Learned estimates of DFT results for real and hypothetical materials (not calculations):

Calculations on Sr2Mg2Al2ZnIn3 in P-4m2, tetragonal with ML-r2SCAN meta-GGA yield an Im ε_inter at ħω = 1 eV of 17.